Estimates, from a fitted model

# ML-estimated atomic volume Ω [Å³]; ML-estimated energy of formation [eV/atom]
NpTlB5O11F 12.59 -2.6
UAg0.5H9.5N2O7 9.80 -1.1
PbUS2O8 14.27 -2.0
PuAu5 19.45 -0.33
Ag2U3Br4O20 15.75 -1.2
In0.75Am0.25Sb2O4Cl 16.90 -1.7
Sm3TiPo5 30.8 -1.2
Th6Al7 25.9 -0.43
Li2UF6 11.76 -3.7
UHfNb2O10 13.56 -3.1
Ca4UP2H6O15 11.59 -2.5
NpTePRh 20.6 -1.0
K2PuBr6 [P-3m1] 35.2 -1.9
Cs3UAg4Se6 29.7 -0.9
U2CuAs3O12 14.53 -2.2
Cl4O3PdU 22.1 -1.7
UH4Cl2O4 14.30 -1.7
Ti0.01U0.99SiAu 20.0 -0.48
ThGe12Pd4 18.16 -0.36
MgU2Fe2 18.01 -0.03
Lu2Pu3Pd8 18.87 -0.8
Ba3Pa3H6N4OF3 14.70 -2.0
UGaAu 20.7 -0.42